{"formula": "triclinic CsBe4Ag2AsSe5S3", "sg": "P-1", "xc": "ML-r²SCAN", "hole effective mass [m0]": 1.12}
{"formula": "CaMnF4", "sg": "C2/c", "xc": "ML-r²SCAN+U", "hole effective mass [m0]": 13.9}
{"formula": "tetragonal ZnCrPtO6", "sg": "I-42m", "xc": "ML-r²SCAN+U", "hole effective mass [m0]": 2.52}
{"formula": "BaSr3Bi4B4O16", "sg": "P-4", "xc": "ML-r²SCAN+rVV10", "hole effective mass [m0]": 2.73}
{"formula": "tetragonal Ba4La2Cu2O9", "sg": "P-4n2", "xc": "ML-r²SCAN", "hole effective mass [m0]": 1.24}
{"formula": "orthorhombic GdLu7O12", "sg": "I212121", "xc": "ML-r²SCAN", "hole effective mass [m0]": 4.8}
{"formula": "Ba4Zn4SnSe8S2", "sg": "P21", "xc": "ML-r²SCAN+rVV10", "hole effective mass [m0]": 1.33}
{"formula": "monoclinic RbCoNbO6(OZn)·Zn2O", "sg": "P21/c", "xc": "ML-r²SCAN", "hole effective mass [m0]": 7.5}
{"formula": "monoclinic K2Cr2SnO6", "sg": "C2/m", "xc": "ML-r²SCAN+U", "hole effective mass [m0]": 9.8}
{"formula": "K2Ti(BO3)2", "sg": "R-3m", "xc": "ML-r²SCAN", "hole effective mass [m0]": 1.62}
{"formula": "Y2FeSbO7", "sg": "Imma", "xc": "ML-r²SCAN+U", "hole effective mass [m0]": 1.85}
{"formula": "monoclinic Al2Se3O12", "sg": "P21/c", "xc": "ML-r²SCAN+rVV10", "hole effective mass [m0]": 8.5}
{"formula": "monoclinic C9H7ClN2S2", "sg": "P21", "xc": "ML-r²SCAN+rVV10", "hole effective mass [m0]": 6.9}
{"formula": "rhombohedral Sr6Hf6Hg3I6O20", "sg": "R3m", "xc": "ML-r²SCAN+rVV10", "hole effective mass [m0]": 1.16}
{"formula": "Ba7Cl2F12", "sg": "P-6", "xc": "ML-r²SCAN", "hole effective mass [m0]": 9.0}
{"formula": "Li4BaSb2", "sg": "R-3m", "xc": "ML-r²SCAN", "hole effective mass [m0]": 0.46}